A fitted model's guesses (not simulated directly).

Crystal & Space group & Theory & Mean electron effective mass [electron masses] \\
\hline
LiGaMo2O8 & P-1 & ML-r²SCAN+rVV10, without spin-orbit coupling, over all directions & 7 \\
CsCdIn9O12F6 & Pm & ML-DFT-r2SCAN & 0.3 \\
SrAl2Ga2O7 & C2 & ML-DFT-r2SCAN & 0.4 \\
triclinic C20H30Ag4O10 & #2 & ML-r²SCAN+rVV10 & 3 \\